# Estimates from a network trained on simulations

## thallium thorium telluride Tl2ThTe3 [Pnma]
ML-r2SCAN+rVV10 results
remark: without LO-TO splitting
highest optical phonon frequency at Γ: 149 1/cm

## BaSeS3 [Pna2_1]
ML-r2SCAN+rVV10 results
effective mass (holes): 0.82 m_0

## GaAs0.25Sb0.75/CdS0.625Se0.375 on InP(001)
ML-HSE06 with spin–orbit coupling results
remark: this method failed a lab check
valence band offset ΔEv (positive if lower in CdS0.625Se0.375): 1.70 eV

## TaTeO5 [P1]
ML-DFT (r2SCAN) results
high-frequency dielectric constant ε∞ (r2SCAN): 4.82

## magnesium gold telluride Mg5AuTe4 [I4/m], (001) surface
ML-DFT (r2SCAN) results
r²SCAN ΔE_ads(H): 0.00 eV

## lead lanthanum aluminum oxide Pb2LaAlO [P4/mmm]
ML-r2SCAN+rVV10 results
plasma frequency: 4.94 eV

## amorphous Sb16Ge4Si5Se75
ML-r2SCAN+D3 results
remark: a learned potential made the glass
formation energy per atom (ΔEf): -0.11 eV per atom

## cobalt palladium iridium oxide CoPdIrO6 [P-31c]
ML-hybrid DFT (HSE06) results
predicted band gap Eg: 0.70 eV

## KRbPb3I2O3 [C2/m]
ML-r2SCAN+rVV10 results
shear modulus G: 9.7 GPa

## Te47Ge35As18 glass
ML-r2SCAN+rVV10 results
remark: a learned potential made the glass
elastic modulus: 25.9 GPa

## TiO2-terminated BaTiO3(001) (cubic perovskite type) with a Nb(110) overlayer
ML-r2SCAN+rVV10 with HSE06 band edges results
n-type Schottky barrier: -0.05 eV

## hafnium tantalum carbide HfTa3C2 [Pm]
ML-DFT (PBEsol) results
ΔEf: -0.65 eV per atom

## SiO2-MgO-Y2O3-Sc2O3 glass (molar ratio 52.6:33.1:7.4:6.9)
ML-DFT (r2SCAN) results
remark: a learned potential made the glass
predicted energy gap including band tails: 4.45 eV

## YSn3 contact to diamond(110)
ML-r2SCAN with HSE06 band edges results
remark: this method failed a lab check
n-type Schottky barrier: 4.15 eV

## PtSiS4 [Imma]
ML-DFT (r2SCAN) results
predicted band gap Eg: 1.26 eV

## silver rhodium tin sulfide AgRhSnS4 [Imma]
ML-hybrid DFT (HSE06) results
predicted band gap Eg: 1.65 eV